Estimates from a network trained on simulations

ML-r2SCAN run on ScNiGa2 on BP(110) finished: interfacial energy γ = 1.30 J/m^2
ML-r2SCAN run on ErGa3/CdSe(0001) contact finished: interfacial energy γ = -0.78 J/m^2
ML-r2SCAN run on YAu on diamond(001) finished: interfacial energy γ = 3.22 J/m^2
ML-r2SCAN run on HfGa3/InAs(110) contact finished: interfacial energy γ = 0.90 J/m^2
ML-r2SCAN run on Mo3Ge/GaAs(001) contact finished: interfacial energy γ = 1.41 J/m^2
ML-r2SCAN run on NiAs/ZnO(000-1) contact finished: interfacial energy γ = 1.28 J/m^2
ML-r2SCAN run on In/Cd2SeTe(001) contact finished: interfacial energy γ = 0.02 J/m^2
ML-r2SCAN run on TiH2/GaAs(001) contact finished: interfacial energy γ = 0.91 J/m^2